Rough figures, taken from calculations and perturbed at random

Formula; Space group; Case; Theory; Remark; Result
HfSiO4 (hafnium orthosilicate); I4_1/amd; interstitial palladium diffusion, zircon-type, neutral; approximate HSE06; -; Em along [0 0 1] 0.31 eV
HfZrO4 (HZO); Pc; interstitial hydrogen diffusion, ordered ferroelectric, +1 charge state; approximate r2SCAN; -; migration barrier in the (0 1 0) plane 0.67 eV
AlAs (aluminum arsenide); F-43m; diffusion of aluminum-site hafnium via aluminum vacancies, zinc-blende, -2 charge state; approximate HSE06; -; three-dimensional migration energy 1.66 eV
Y2O3 (yttrium(III) oxide); Ia-3; interstitial tin diffusion, bixbyite, +4 charge state; approximate r2SCAN; -; three-dimensional migration energy 1.75 eV
AlN; P63mc; B migration by the interstitial mechanism, wurtzite, charge +3; approximate r2SCAN; -; migration barrier in the (0 0 1) plane 1.33 eV
BeO (beryllia); P6_3mc; interstitial germanium diffusion, wurtzite, neutral; approximate r2SCAN; -; migration barrier in the (0 0 1) plane 0.85 eV
Ag (elemental silver); Fm-3m; diffusion of silver-site gallium via silver vacancies, fcc; approximate r2SCAN; -; three-dimensional migration energy 0.7 eV
Al2O3 (aluminium oxide); C2/m; interstitial iron diffusion, θ-phase, +1 charge state, unpaired electrons: 3; approximate r2SCAN; -; Em along [0 1 0] 0.02 eV
TaC (tantalum monocarbide); Fm-3m; interstitial helium diffusion, rock-salt; approximate r2SCAN; -; three-dimensional migration energy 0.36 eV
Si3N4 (silicon nitride); P6_3/m; interstitial chromium diffusion, β-phase, +1 charge state, unpaired electrons: 5; approximate r2SCAN; -; Em along [0 0 1] 0.03 eV
ZnS (zinc(II) sulfide); F-43m; interstitial tungsten diffusion, zinc-blende, neutral; approximate HSE06; "The program warned of excitonic_instability at the lowest form or on the highest hop, so an electronic state may not be the lowest; At the highest saddle the closed shell isn't the lowest electronic state; If the spin changes on the way, to 4 unpaired electrons, the barrier in r2SCAN could be as low as 0.61 eV; If the spin changes on the way, to 4 unpaired electrons, the barrier in HSE06 could be as low as 0.64 eV; If the spin changes on the way, to 2 unpaired electrons, the barrier in r2SCAN in the smaller cell could be as low as 0.98 eV"; three-dimensional migration energy 1.42 eV
GeO2 (germanium oxide); P3_121; interstitial zirconium diffusion, α-quartz, +2 charge state; approximate HSE06; At the highest saddle the closed shell isn't the lowest electronic state; Em along [0 0 1] 2.93 eV
WS2; P63/mmc; Ca migration by the interstitial mechanism, bulk 2H, charge +2; approximate r2SCAN; r2SCAN's barrier changed by -0.29 eV from the smaller supercell to the larger, so it may not be converged in the cell's size; migration barrier in the (0 0 1) plane 1.79 eV
GaP (gallium(III) phosphide); F-43m; diffusion of gallium-site magnesium via gallium vacancies, zinc-blende, -4 charge state; approximate r2SCAN; "The guest and the vacancy have formal charges of one sign, so they may repel, and be kept together only by the definition; In r2SCAN a form with the empty site further from the guest, or the host further rearranged, lies up to 0.3 eV below the lowest compact form; The r2SCAN search in 216 sites also met a path whose top is at only about 1.8 eV"; three-dimensional migration energy 2.63 eV
SnO2 (stannic oxide); P4_2/mnm; interstitial antimony diffusion, rutile, +5 charge state; approximate r2SCAN; In r2SCAN a form with the displaced host atom further from the guest, or the host further rearranged, lies up to 0.4 eV below the lowest compact form; Em along [0 0 1] 1.98 eV
HfO2 (hafnium dioxide); P2_1/c; interstitial iron diffusion, monoclinic, +3 charge state, unpaired electrons: 3; approximate HSE06; "If the spin changes on the way, to 5 unpaired electrons, the barrier in r2SCAN could be as low as 3.09 eV; If the spin changes on the way, to 5 unpaired electrons, the barrier in HSE06 could be as low as 2.86 eV"; three-dimensional migration energy 3.29 eV
ZrO2 (zirconium oxide); P2_1/c; interstitial argon diffusion, monoclinic, neutral; approximate HSE06; -; migration barrier in the (1 0 0) plane 2.36 eV